Values estimated by a neural network for possibly hypothetical materials (not simulated directly):

Li/CdS (0001) was studied in ML-r2SCAN meta-GGA, where its interface energy equals -4.59 J/m2. Within ML-r2SCAN meta-GGA, Pd<sub>2</sub>Ga/AlP (001) is found to have an interface energy of 0.91 J/m2.